Surrogate-model predictions (not first-principles results)

V3TaSr2S2 (Pm, No. 6), neutral vacancy on the vanadium sublattice (v(V)), V-rich; ML-r2SCAN; formation energy 1.51 eV
V14Se5 (Pnma, No. 62), neutral vacancy on the vanadium sublattice (v(V)), V-rich; ML-r2SCAN; formation energy 0.56 eV
Na2BiNbO6 (R3), neutral O vacancy, O-rich; ML-r2SCAN; formation energy 1.37 eV
AlAgGe2As4 (I-4, No. 82), neutral vacancy on the Ag sublattice (VAg), Ag-rich; ML-r²SCAN+rVV10; formation energy 0.51 eV
CoNb4Se3 (P6_3/mmc, No. 194), neutral vacancy on the Se sublattice (VSe), Se-rich; ML-r2SCAN; formation energy 3.45 eV
CaNdNiTaO6 (P-1), neutral Ca vacancy, Ca-rich; ML-r²SCAN+U; formation energy 9.29 eV
VOI3 (P2_1/c, No. 14), neutral vacancy on the vanadium sublattice (v(V)), V-rich; ML-r²SCAN+rVV10; formation energy 6.07 eV
LaCsSiS4 (P2_1/m, No. 11), neutral vacancy on the S sublattice (VS), S-rich; ML-r2SCAN; formation energy 2.87 eV